Predictions of a model fitted to DFT for known or invented materials (not calculations).

Q: What does ML-DFT-r2SCAN give for a NbAl2B4(0001) slab [R-3m, no. 166]?
A: The work function is 4.4 eV.

Q: What does ML-DFT-r2SCAN give for an Y6Fe2Bi(105) slab [Immm, no. 71]?
A: The work function is 3.2 eV.